ML-DFT (r2SCAN) gives a-Ca73Fe17Sc4B6 (remark: a learned potential made the glass) a mass density ρ_m of 2.10 g/cm³.
ML-DFT (r2SCAN) predicts that ZrO2 with a FeMo metal gate, with 4.5 interfacial O atoms per nm² (remark: a learned potential made the glass; this method failed a lab check) has an effective work function (EWF) of 4.38 eV.
ML-DFT (r2SCAN) gives FS2Tl2V (P2_1/m) an electron effective mass m* of 3.5 m0.
ML-r²SCAN+U gives Cu3Mn2O8 (P-1) an electron effective mass m* of 4.4 m0.
ML-DFT (r2SCAN) predicts that a solid solution of tantalum in titanium at a temperature of 600 K has a free energy of grain boundary segregation of -0.21 eV.
ML-r²SCAN+rVV10 gives the (11-21) facet of B3Br3S3 (P6_3/m) a γ_surf of 0.13 J/m².
ML-r²SCAN+rVV10 predicts that a film of NbO (110) (Pm-3m) on CuInTe2 (110) (I-42d), lattice match 2 (remark: this method failed a lab check) has a separation work of 1.36 J/m².
ML-r²SCAN+rVV10 with HSE06 band edges gives Mo (110) bonded to polar orthorhombic hafnia-type ZrO2 (210) a φ_Bn of 1.58 eV.
ML-hybrid DFT (HSE06) gives C20H14Br4N6O6 (P-1) a predicted band gap E_g of 2.94 eV.
ML-r²SCAN+rVV10 gives Ba2BiSbS5 (Cmc21) a predicted band gap E_g of 0.69 eV.
ML-r²SCAN with HSE06 band edges gives Ti3Pt on β-Ga2O3 (001) (remark: this method failed a lab check) a φ_Bn of -0.10 eV.
ML-DFT (r2SCAN) gives HfSiO4 with a CdLu metal gate, with 2 interfacial O atoms per nm² (remark: a learned potential made the glass) an unrelaxed work of adhesion of 2.60 J/m².
ML-r²SCAN+rVV10 with HSE06 band edges predicts that NbN (100) (Fm-3m) on top of BaAl2Te4 (100) (P4/nbm) (remark: this method failed a lab check) has a φ_Bn of 0.03 eV.
ML-r²SCAN+rVV10 with HSE06 band edges gives Na (110) (Im-3m) on top of Sc2S3 (001) (Fddd) (remark: this method failed a lab check) a φ_Bn of 0.08 eV.
ML-DFT (r2SCAN) predicts that MgPt2In (P4/mmm) has a shear elastic modulus of 56 GPa.
ML-DFT (r2SCAN) gives Ca2GdO6Sb (C2/m) a heat of formation of -2.90 eV atom⁻¹.
ML-DFT (r2SCAN) gives HfO2 with a Pb3Pd metal gate (remark: a learned potential made the glass) an unrelaxed work of adhesion of 0.21 J/m².
ML-RPBE predicts that the (10-10) facet of Ag2BaP2 (P6_3/mmc) has a DFT (RPBE) adsorption energy for N* of 0.80 eV.
ML-DFT (r2SCAN) predicts that the (001) facet of C10F14KN (P-1) has an IP of 6.34 eV.
ML-DFT (r2SCAN) gives K3Sb7O12 (C2/m) a bulk modulus B of 24.5 GPa.
ML-DFT (r2SCAN) gives the (001) facet of BCl3La3S (P2_1/m) an electron work function of 3.10 eV.
ML-r²SCAN with HSE06 band edges gives CaSi on ZnO (0001) (remark: this method failed a lab check) a φ_Bn of -0.77 eV.
ML-DFT (r2SCAN) gives CaInMgPd (F-43m) a shear elastic modulus of 23.2 GPa.
ML-DFT (r2SCAN) gives the dilute limit of In doping in elemental gallium (Fm-3m) an impurity solution energy relative to its pure element of 0.51 eV.